{"compound": "melt-quenched amorphous Si18C46N20H16 (at.%, 1.896 g/cc)", "method": "ML-r²SCAN+rVV10", "remark": "a learned potential made the glass", "formation energy [eV/atom]": -0.03}
{"compound": "SnZn2Rh4Ni", "space_group": "P4/mmm", "method": "ML-r2SCAN meta-GGA", "bulk modulus [GPa]": 202}
{"compound": "CaTi4As6O24", "space_group": "R-3", "method": "ML-r2SCAN meta-GGA", "static dielectric constant": 16.5}
{"compound": "SnCr2ZnO6", "space_group": "R3", "method": "ML-r²SCAN+U", "mean electron effective mass [electron masses]": 1.14}